Estimated by a model fitted to DFT

Task: estimate the ML-r2SCAN+rVV10 result for Fm-3m Pt(110) on Fm-3m HoTe(100).
Answer: work of separation W_sep 3.22 J m⁻²

Q: What does ML-r2SCAN+rVV10 give for Im-3m Li(100) on a Fm-3m Na2Se(111) substrate (remark: this method failed a lab check: work of separation)?
A: The work of separation W_sep is 0.44 J m⁻².

Task: estimate the ML-r2SCAN+rVV10 result for Pnnm CuSe2(010) on a Fm-3m ScS(100) substrate.
Answer: work of separation W_sep 1.22 J m⁻²

Task: estimate the ML-r2SCAN+rVV10 result for Pm-3n W(111) on Pbam Y4C5(100).
Answer: work of separation W_sep 2.88 J m⁻²

Task: estimate the ML-r2SCAN+rVV10 result for P-6m2 MoC(11-20) on Fm-3m PtIn2(110).
Answer: work of separation W_sep 2.42 J m⁻²

Q: What does ML-r2SCAN+rVV10 give for P6/mmm TaB2(10-11) on P63/mcm Zr5Al3C(10-11)?
A: The work of separation W_sep is 2.96 J m⁻².

Task: estimate the ML-r2SCAN+rVV10 result for Pnma YCuS2(100) on F-43m CdSe(100).
Answer: work of separation W_sep 0.97 J m⁻²

Task: estimate the ML-r2SCAN+rVV10 result for Im-3m Nb(110) on a R-3m BaTiF6(11-20) substrate (remark: this method failed a lab check: work of separation).
Answer: work of separation W_sep 0.81 J m⁻²

Task: estimate the ML-r2SCAN+rVV10 result for R-3 Mo3Te4(01-12) on Fm-3m DyH2(110).
Answer: work of separation W_sep 1.33 J m⁻²

Q: What does ML-r2SCAN+rVV10 give for R-3m Bi2Te2Se(0001) on a R-3m AgScO2(0001) substrate?
A: The work of separation W_sep is 0.96 J m⁻².

Q: What does ML-r2SCAN+rVV10 give for I4/mmm BaO2(110) on a Pnma SrY2O4(101) substrate?
A: The work of separation W_sep is 0.55 J m⁻².

Q: What does ML-r2SCAN+rVV10 give for Pnma PtSi(101) on a P63/mcm Hf5Al3N(0001) substrate?
A: The work of separation W_sep is 3.61 J m⁻².

Task: estimate the ML-r2SCAN+rVV10 result for Fd-3m LaNi2(111) on Fm-3m Rh(111).
Answer: work of separation W_sep 3.58 J m⁻²

Q: What does ML-r2SCAN+rVV10 give for Pm-3m LiTl(110) on an I4/mmm Y2BiO2(001) substrate?
A: The work of separation W_sep is 1.65 J m⁻².

Task: estimate the ML-r2SCAN+rVV10 result for I-4 Ni3P(110) on a R-3m KDyS2(10-14) substrate (remark: this method failed a lab check: work of separation).
Answer: work of separation W_sep 1.04 J m⁻²

Q: What does ML-r2SCAN+rVV10 give for P-6m2 LiPd(0001) on a P63/mmc BaAgSb(11-20) substrate (remark: this method failed a lab check: work of separation)?
A: The work of separation W_sep is 1.72 J m⁻².

Task: estimate the ML-r2SCAN+rVV10 result for P63/mmc Co(0001) on an Ibam SiS2(100) substrate (remark: this method failed a lab check: work of separation).
Answer: work of separation W_sep 1.3 J m⁻²

Q: What does ML-r2SCAN+rVV10 give for P4/mmm MnPt(110) on a Pnma Cr3C2(101) substrate?
A: The work of separation W_sep is 4 J m⁻².

Task: estimate the ML-r2SCAN+rVV10 result for Fm-3m PaN(100) on a Fd-3m MgAl2O4(100) substrate (remark: this method failed a lab check: work of separation).
Answer: work of separation W_sep 2.22 J m⁻²

Q: What does ML-r2SCAN+rVV10 give for Fm-3m YN(100) on a Pm-3m Na3OCl(110) substrate?
A: The work of separation W_sep is 0.8 J m⁻².

Q: What does ML-r2SCAN+rVV10 give for P-6m2 LiPd(0001) on I41/amd Mo2N(101)?
A: The work of separation W_sep is 3.81 J m⁻².

Task: estimate the ML-r2SCAN+rVV10 result for Cmc21 K2S3(010) on a Pa-3 MgTe2(100) substrate.
Answer: work of separation W_sep 0.46 J m⁻²

Task: estimate the ML-r2SCAN+rVV10 result for Pnma SnS(100) on a Fm-3m MgO(100) substrate.
Answer: work of separation W_sep 0.38 J m⁻²

Task: estimate the ML-r2SCAN+rVV10 result for Fm-3m Pt(110) on a R-3c LaAlO3(01-12) substrate (remark: this method failed a lab check: work of separation).
Answer: work of separation W_sep 1.93 J m⁻²

Q: What does ML-r2SCAN+rVV10 give for Fm-3m Pt(100) on a Pmmn RuB2(110) substrate?
A: The work of separation W_sep is 4.84 J m⁻².

Q: What does ML-r2SCAN+rVV10 give for I4/m Ba2CaWO6(001) on a R-3m CuAlO2(01-12) substrate?
A: The work of separation W_sep is 1.58 J m⁻².

Task: estimate the ML-r2SCAN+rVV10 result for C2/c SrAl4O7(100) on a P312 SrGeTeO6(11-20) substrate.
Answer: work of separation W_sep 1.66 J m⁻²

Task: estimate the ML-r2SCAN+rVV10 result for P4/nmm NaMgAs(101) on P-62m SrP(10-10).
Answer: work of separation W_sep 0.89 J m⁻²

Q: What does ML-r2SCAN+rVV10 give for P63/mmc Ti(0001) on a P4/nmm LiOH(001) substrate (remark: this method failed a lab check: work of separation)?
A: The work of separation W_sep is 0.83 J m⁻².

Q: What does ML-r2SCAN+rVV10 give for P213 PdGa(110) on a Pm-3m KZnF3(110) substrate (remark: this method failed a lab check: work of separation)?
A: The work of separation W_sep is 0.84 J m⁻².

Q: What does ML-r2SCAN+rVV10 give for Fddd TiSi2(111) on a Pnma BaCl2(100) substrate (remark: this method failed a lab check: work of separation)?
A: The work of separation W_sep is 0.33 J m⁻².

Task: estimate the ML-r2SCAN+rVV10 result for a Sb(0001) coating on MgB-terminated MgB2(10−14) (remark: this method has passed no lab check, and failed one on pairs that react).
Answer: work of separation W_sep 0.91 J m⁻²